Values estimated by a neural network for known or invented materials

ML-HSE06 + spin-orbit coupling run on InxGa1−xSb (x = 0.1875)–ZnSe1−xTex (x = 0.625) heterointerface grown on GaSb(001) (remark: this method failed a lab check) finished: band offset VBM(In0.1875Ga0.8125Sb) − VBM(ZnSe0.375Te0.625) = 0.88 eV
ML-r²SCAN run on Co12PN7 (space group #148) finished: predicted VBM–CBM gap = 0.00 eV
ML-r²SCAN run on Hf2AlC (space group P63/mmc) finished: mean linear CTE at room temperature = 6.5 ×10⁻⁶ K⁻¹
ML-r2SCAN+rVV10 with HSE06 band edges run on praseodymium bromide (10-11)/silicon(100) heterointerface (remark: 4f levels left out) finished: band offset VBM(PrBr3) − VBM(Si) = -2.38 eV
ML-r2SCAN+rVV10 with HSE06 band edges run on iridium oxide (110) on scandium(III) sulfide (001) (remark: this method failed a lab check) finished: electron Schottky barrier = 1.07 eV
ML-HSE06 run on CaSb2O6 (space group P-31m) finished: predicted VBM–CBM gap = 4.85 eV
ML-r2SCAN+U+rVV10 run on (112)-oriented Y4Al3Ga3Ag6O18 surface (space group #9) finished: ionization potential (IP) = 5.52 eV
ML-r²SCAN run on (0001)-oriented Ti3AlB4N2 surface (space group #194) finished: E_vac − E_F = 4.25 eV
ML-r2SCAN+rVV10 run on Ag(PF6)2 (space group #2) finished: predicted VBM–CBM gap = 1.09 eV
ML-r2SCAN+rVV10 with HSE06 band edges run on brookite-type titanium dioxide (110)–palladium(111) interface finished: electron Schottky barrier = 0.75 eV
ML-r²SCAN run on Pd3B on GaN(10-10) finished: interface energy = 1.35 J m-2
ML-r2SCAN+rVV10 run on nickel monosilicide (111)/molybdenum trioxide (100) stack (remark: this method failed a lab check) finished: work of separation = 1.44 J m-2
ML-r2SCAN+rVV10 with HSE06 band edges run on platinum(110) on zircon-type holmium orthovanadate (100) (remark: this method failed a lab check; 4f levels left out) finished: electron Schottky barrier = 0.86 eV
an ML model of a dielectric-dependent hybrid + spin-orbit coupling run on lead titanate–potassium niobate heterointerface grown on Sr0.5Pb0.5SnO3(001) (remark: this method failed a lab check) finished: band offset VBM(PbTiO3) − VBM(KNbO3) = 0.79 eV
ML-r2SCAN+rVV10 run on SiO2-Al2O3-GeO2-ZnO glass (21.2 mol% Al2O3, 13.3 mol% GeO2 and 6.1 mol% ZnO, balance SiO2) (remark: a learned potential made the glass) finished: E = 79 GPa
ML-RPBE run on (172)-oriented Ti4Pt13Au3 surface (space group #44) finished: hydrogen adsorption energy calculated with the RPBE functional = -0.36 eV
ML-r2SCAN+rVV10 with HSE06 band edges run on Hf3AlN(010) on lanthanum nitride (100) (remark: this method failed a lab check) finished: electron Schottky barrier = -0.52 eV
ML-r²SCAN run on TlGa5(OH)6F12 (space group #2) finished: B_0 = 77 GPa
ML-r²SCAN run on alumina with an Al3Re metal gate, with 2 interfacial O atoms per nm² (remark: a learned potential made the glass) finished: rigid work of separation = 2.23 J m-2
ML-r²SCAN run on CuAsTe2 (space group #11) finished: plasma frequency ω_p = 2.04 eV
ML-r2SCAN+rVV10 run on C2/m Pt3Si(10-1) on Pc Ag2ZnSiS4(010) (remark: this method failed a lab check) finished: work of separation = 1.19 J m-2
ML-r2SCAN+rVV10 run on LiBe2AlS4 (space group #121) (remark: without LO-TO splitting) finished: highest optical phonon frequency at Γ = 580 1/cm
ML-r2SCAN+rVV10 with HSE06 band edges run on 1L tin diselenide/titanium ditelluride interface (remark: this method failed a lab check) finished: electron Schottky barrier = 0.21 eV
ML-HSE06 run on Ba2LaCo3O8 (space group #137) finished: predicted VBM–CBM gap = 1.40 eV